Estimates for ideal, clean interfaces

Task: estimate the ML-predicted r2SCAN+rVV10 result for cubic VN(100) covered by AlB2-type YSi2(10-11).
Answer: work of separation (WoS) 1.17 J/m^2

Task: estimate the ML-predicted r2SCAN+rVV10 result for orthorhombic Ba2ZnAs2(010) covered by tetragonal CoPt(100) (remark: this method failed a lab check: work of separation).
Answer: work of separation (WoS) 1.66 J/m^2

Q: What does ML-predicted r2SCAN+rVV10 give for tetragonal Zr9S2(001) covered by bcc Ta(100)?
A: The work of separation (WoS) is 3.85 J/m^2.

Q: What does ML-predicted r2SCAN+rVV10 give for tetragonal ZrO2(101) covered by monoclinic V2O5(001)?
A: The work of separation (WoS) is 0.54 J/m^2.